Approximate values: calculated results with some random noise added.

The short answer is that the approximate HSE binding energy (positive if they attract) (Li_Mg(-1) + v_Mg(-2) → Li_Mg–v_Mg(-3)) for the vacancy-Li pair (V_Mg–Li_Mg) in MgO is -1.28 eV.
If you need the binding energy (positive if they attract) (vanadium_Si(0) + F_i(-1) → vanadium_Si–F_i(-1)) for the F interstitial next to vanadium substituting for Si in 4H-SiC, approximate r²SCAN gives about 0.51 eV.
For F on O's site next to a vacancy of O in monoclinic HfO2 (P21/c), the binding energy (positive if they attract) (F_O(+1) + v_O(+1) → F_O–v_O(+2)) at the approximate HSE level of theory is about 0.0 eV.
Within approximate HSE, the binding energy (positive if they attract) (As_Si(+1) + Pt_Si(-1) → As_Si–Pt_Si(0)) for As on Si's site next to Pt on Si's site in diamond cubic Si (Fd-3m) comes to 0.8 eV.
Entry for N on O's site next to a vacancy of Al in theta-Al2O3 (C2/m) (remark: N_O–v_Al can rearrange into a lower defect): approximate r²SCAN binding energy (positive if they attract) (N_O(0) + v_Al(-2) → N_O–v_Al(-2)) = 1.27 eV.
The table lists the approximate PBE0 binding energy (positive if they attract) (Ti_Hf(-1) + Zr_Hf(0) → Ti_Hf–Zr_Hf(-1)) for Ti on Hf's site next to Zr on Hf's site in HfO2 (Pca21) as -0.7 eV.
The approximate HSE prediction for the binding energy (positive if they attract) (Fermi level at mid-gap) of the N-F pair (N_O–F_O) in α-quartz GeO2 (remark: F_O–N_O(0) has rearranged away from the named sites) is about 2.48 eV.
